Compound, Symmetry, Case, Method, Remark, Result
Ga1 Li1 Ni1 Zr1, "F4̄3m, #216", -, ML-r2SCAN, -, mean lattice thermal conductivity with one isotope of each element at 300 K by the Boltzmann equation in r2SCAN 12.3 W/(m K)
O3 Rh1 Y1, "P3̄c1, #165", -, ML-r2SCAN, -, hole mass 3.00 m_e
NiSi2 on 6H-SiC(0001), -, -, ML-r2SCAN with HSE06 band edges, this method failed a lab check, electron barrier 0.82 eV
Co1 O4 Sb2, "P4₂/mbc, #135", (110) face, ML-r2SCAN, -, ionization potential 5.14 eV
Gd2Th3O9, I-4m2, -, ML-HSE06, -, electronic permittivity 4.19
B2 N1 P1, "I4̄2d, #122", (114) face, ML-PBEsol, -, ionization potential 5.55 eV
"Ti3Rh5 on Si(001), with segregated In", -, -, ML-r2SCAN, -, interface energy 0.27 J/m²
Cl3 I4 La1 Lu1, "P1̄, #2", -, ML-r2SCAN and r2SCAN+rVV10, -, static dielectric constant 7.8
As1 O3 Sb1, "P2₁/c, #14", substitutional scandium impurity at the antimony site (Sc_Sb), ML-HSE06, further charges may be stable, transition level above valence band (+1/0) 0.60 eV
film of Ag(001) on La₂SiO₅(100), -, -, ML-r2SCAN+rVV10 with HSE06 band edges, -, electron barrier 2.88 eV
As1 Ge1 Sr1, "Imma, #74", (001) face, ML-r2SCAN, -, surface energy 0.47 J/m²
L-Mg₂NF, -, "substitutional sulfur impurity at the fluorine site (S_F), in the growth that favours it most", ML-r2SCAN with HSE06 band edges, further charges may be stable, formation energy with Fermi level in mid gap 2.59 eV
"amorphous Ga–Ge–S (50 at.% Ga, 17 at.% Ge and 33 at.% S)", -, -, ML-r2SCAN, a learned potential made the glass, static dielectric constant 16.7
Ga4 V2 Zr1, "I4/mmm, #139", (001) face, ML-r2SCAN, -, work function 3.87 eV
ordered Mg₃.₇₅Hg₀.₂₅In, "P4/mmm, #123", (115) face, ML-r2SCAN, -, surface energy 0.65 J/m²
"amorphous Ge–Se–S (61 at.% Ge, 5 at.% Se and 34 at.% S)", -, -, ML-r2SCAN+rVV10, a learned potential made the glass, formation energy -0.06 eV/atom
Rh1 Zr4, "R3̄, #148", (101̄1) face, ML-r2SCAN, -, work function 3.46 eV
ordered SrMg₀.₅Zn₀.₅Pd, "R3, #146", -, ML-r2SCAN, without LO-TO splitting, highest zone-center phonon frequency 222 cm⁻¹
"amorphous Cu–Sb–Te–Se (19 at.% Cu, 42 at.% Sb, 8 at.% Te and 31 at.% Se)", -, -, ML-r2SCAN+rVV10, a learned potential made the glass, formation energy -0.06 eV/atom
YCuS2, I-42d, -, ML-r2SCAN, -, shear modulus 14.0 GPa
O6 Se1 Sn1 Zn1, "C2/c, #15", -, ML-r2SCAN, -, mean electron effective mass 0.30 electron masses
Al1 Mg3 P2 Sb2 Tl1, "P1̄, #2", -, ML-r2SCAN, -, bulk modulus 44.7 GPa
Al1 La1 O6 Sr1 Ti1, "F4̄3m, #216", -, ML-r2SCAN, -, shear modulus 125 GPa
film of Sn(100) on Mo₂N(001), -, -, ML-r2SCAN+rVV10, this method failed a lab check, work of separation 2.09 J/m²